Machine-learning estimates, not calculations

According to estimated HSE06 hybrid DFT, the In_Zr-B_Zr complex in monoclinic ZrO₂ (P2₁/c) has a complex binding energy for B_Zr•• + In_Zr× → (B_Zr-In_Zr)•• (positive if bound) of 1.07 eV.
According to estimated HSE06 hybrid DFT, the W_Hf-Ti_Hf complex in HfO₂ (Pca2₁) (remark: shallow levels aren't counted) has an E(0/-1) - E_VBM of 3.77 eV.